Surrogate-model predictions

ML-estimated HSE06 predicts that a K_Ga substitution beside an indium atom occupying a gallium site in hexagonal GaN has a binding energy (positive if they attract) (In_Ga(0) + K_Ga(-1) → In_Ga–K_Ga(-1)) of 0.03 eV.
estimated HSE06 predicts that a nearest-neighbor pair of As substituting for N and substitutional As on the N sublattice in wurtzite AlN has a binding energy for E_F pinned at the conduction band's bottom of 0.03 eV.
surrogate HSE06 predicts that C on O's site next to interstitial Li in wurtzite ZnO (remark: shallow levels aren't counted) has an energy of the +1/0 transition above the valence band top of 1.41 eV.
estimated HSE06 predicts that Na on Be moving with a neighbouring V_Be with charge -3 in wurtzite BeO has a migration barrier of 2.18 eV.
surrogate HSE06 gives the 1NN complex of P on the Si sublattice with a single Cu interstitial in diamond cubic Si [Fd-3m] a complex binding energy with E_F at the valence band's top of -0.46 eV.
ML-estimated HSE06 predicts that S on P's site next to Ti on In's site in zinc-blende InP [F-43m] has a binding energy, neutral complex from neutral partners of 0.13 eV.
estimated r2SCAN predicts that the 0 state of the interstitial Mn atom in Ge [Fd-3m] (diamond-cubic) has a rate-limiting migration barrier of 0.32 eV.
estimated r2SCAN gives the +4 state of interstitially diffusing Mo in zinc-blende CdTe a migration enthalpy of 1.34 eV.